Mn5K3Te5H3 [#2] was studied in ML-r2SCAN+rVV10, where its bulk modulus equals 20 GPa.